Estimates, from a fitted model

Columns: ML-estimated formation enthalpy [eV atom⁻¹]; ML-estimated coefficient of thermal conductivity [W m⁻¹ K⁻¹]; ML-estimated bulk modulus [GPa]
Sr₆Ca₂V₅Ga₃O₂₅ | -2.90 1.85 96
CrSn₂O₅ | -2.02 5.5 137
MgTiS₃ | -1.51 1.89 68
K₂GdTi₂PO₉ | -3.10 1.45 96
TaTe | -0.32 6.2 53
Ca₃MoO₆ | -2.94 2.91 123
Mg₀.₉₉Sc₀.₀₁O | -3.13 36.4 161
K₃AgSe₂ | -1.09 1.31 18.8
Ge2H6O | -0.22 3.86 8.6
RbAlAg₂B₂F₁₂ | -2.84 0.76 33.8
DyCd (P4/nmm) | -0.39 17.6 60
CoTeS₄ (No. 60) | -0.23 2.58 36.4
YCu₉.₃₉Ga₂.₆₁ | -0.21 38.3 122
CaFe13 | 0.03 21.3 129
RbSrF₃ | -3.67 2.37 42.7
CoW₂ | 0.04 20.2 319